Estimates for ideal, clean interfaces

| Compound | Functional | Remark | Interfacial work of separation [J m-2] |
|---|---|---|---|
| Ti2N (210) deposited on NdHg (111) | estimated r²SCAN+rVV10 | - | 2.54 |
| Na4OI2 (001) deposited on MgAl2Se4 (0001) | estimated r²SCAN+rVV10 | - | 0.19 |
| PtGe (001) deposited on MgI2 (0001) | estimated r²SCAN+rVV10 | this method failed a lab check: work of separation | 0.24 |
| BeO (10-10) deposited on TaBO4 (110) | estimated r²SCAN+rVV10 | - | 0.61 |
| MnGa (001) deposited on CsF (100) | estimated r²SCAN+rVV10 | this method failed a lab check: work of separation | 0.2 |
| P213 RhSi(111) on P-3m1 SiTe2(10-10) | estimated r²SCAN+rVV10 | - | 2.36 |
| C2/m Nb2Se(001) on P4/mbm RbAlF4(001) | estimated r²SCAN+rVV10 | this method failed a lab check: work of separation | 0.16 |
| Fm-3m Pt(100) on Fm-3m Ir2P(110) | estimated r²SCAN+rVV10 | - | 4.22 |
| NiB (110) deposited on Mg2V2O7 (001) | estimated r²SCAN+rVV10 | this method failed a lab check: work of separation | 1.21 |
| P4/mmm PdHg(101) on Fm-3m HfC(100) | estimated r²SCAN+rVV10 | - | 1.7 |
| FePt (101) deposited on Mg2Sn (110) | estimated r²SCAN+rVV10 | this method failed a lab check: work of separation | 2.48 |
| TaIr3 (110) deposited on TiW (111) [bcc (111)] | estimated r²SCAN+rVV10 | - | 6.7 |
| Sc(0001) on Ta-ended Ta2N(0001) (ε-Fe2N structure) | estimated r²SCAN+rVV10 | this method has passed no lab check, and failed one on pairs that react | 3.94 |
| Pm-3m LaMg(110) on Pnnm FeSe2(101) | estimated r²SCAN+rVV10 | this method failed a lab check: work of separation | 2.27 |
| CuAu (101)–ζ-Fe2N-structured Mo2C (101) interface | estimated r²SCAN+rVV10 | this method has passed no lab check, and failed one on pairs that react | 2.91 |
| VTc (100) deposited on 6H SiC (10-10) | estimated r²SCAN+rVV10 | this method failed a lab check: work of separation | 5.33 |
| Fddd TiGe2(111) on P-3m1 Ti2O(0001) | estimated r²SCAN+rVV10 | - | 3.7 |
| Nb (110) deposited on Xe (110) | estimated r²SCAN+rVV10 | this method failed a lab check: work of separation | 0.2 |
| P6/mmm TaB2(0001) on R-3c Cr2O3(01-12) | estimated r²SCAN+rVV10 | this method failed a lab check: work of separation | 3.28 |
| monoclinic BiVO4 (010) deposited on BaTiF6 (10-10) | estimated r²SCAN+rVV10 | - | 0.44 |
| W(110) on TiAl-ended Ti3AlN(001) (antiperovskite structure) | estimated r²SCAN+rVV10 | this method has passed no lab check, and failed one on pairs that react | 4.19 |
| MoSi2 (001) deposited on Ca2SnO4 (101) | estimated r²SCAN+rVV10 | this method failed a lab check: work of separation | 1.67 |
| ZrPtGe (100) deposited on ErSb (100) | estimated r²SCAN+rVV10 | - | 2.18 |
| Co2B (211) deposited on Tl (10-10) | estimated r²SCAN+rVV10 | - | 1.83 |